Predictions of a model fitted to DFT for known or invented materials (not first-principles results):

We ran ML-r2SCAN with HSE06's shift on a-Hf0.61Y0.33Ti0.06O1.835 (remark: a learned potential made the glass; this method failed a lab check) and found that its estimated optical gap E_opt from Tauc extrapolation is 4.6 eV. When the interface of In0.8125Al0.1875As0.5P0.5 with InAlP (In content 37.5%), coherently strained to (110)-oriented InP is calculated with ML-HSE06+SOC (remark: this method failed a lab check), the VBO (In0.8125Al0.1875As0.5P0.5 relative to In0.375Al0.625P) is 0.3 eV. When a-Y0.75B0.25O1.5 is calculated with ML-DFT-r2SCAN (remark: a learned potential made the glass), the static relative permittivity is 15. We ran ML-r2SCAN with HSE06's shift on a-Hf28Se50Si22 (remark: a learned potential made the glass; this method failed a lab check) and found that its estimated optical gap E_opt from Tauc extrapolation is 2.1 eV.